Estimated by a model fitted to DFT

{"formula": "NbGe₂(0001) covered by TiSi₂(010) [Fddd]", "xc": "surrogate r2SCAN+rVV10", "interfacial work of separation [J m⁻²]": 3.72}